Learned estimates of DFT results for known or invented materials (not calculations).

[ML-r²SCAN] Zn2FeAs3WO13 (Cmcm): electron band mass = 5.0 mₑ
[ML-r2SCAN+U] KFe5Si2O12 (No. 5): electron band mass = 19.4 mₑ
[ML-r²SCAN] barium tetrafluoroborate (Ba(BF4)2) (No. 12): electron band mass = 0.68 mₑ
[ML-HSE06 with spin-orbit coupling where it matters, over all directions] Cd2GaTaN4 (No. 82): electron band mass = 0.268 mₑ
[ML-r2SCAN+rVV10] FrBeSbF6 (No. 143): electron band mass = 1.70 mₑ
[ML-r2SCAN+rVV10] TlYTeS (No. 166): electron band mass = 0.89 mₑ
[ML-r²SCAN] BaMn3S4 (No. 205): electron band mass = 2.52 mₑ
[ML-r2SCAN+rVV10] CH3N2ORb (No. 61): electron band mass = 0.64 mₑ
[ML-r2SCAN+rVV10] GaAtI4 (No. 140): electron band mass = 0.74 mₑ
[ML-r2SCAN+rVV10] RbInSiS4 (No. 63): electron band mass = 0.41 mₑ
[ML-r²SCAN] Sr2AlO3Br (P21/c): electron band mass = 0.41 mₑ
[ML-HSE06 with spin-orbit coupling where it matters, over all directions] Cr3Sb5O16 (No. 15), carriers: electrons: electron band mass = 1.23 mₑ
[ML-r²SCAN] NaAg3HfS4 (No. 215): electron band mass = 0.34 mₑ
[ML-r²SCAN] Er2MoO5 (No. 84): electron band mass = 2.41 mₑ
[ML-r²SCAN] Ca2AmTiClO7 (No. 2): electron band mass = 10.1 mₑ
[ML-r2SCAN+rVV10] RbSb2Se4 (P-1): electron band mass = 0.49 mₑ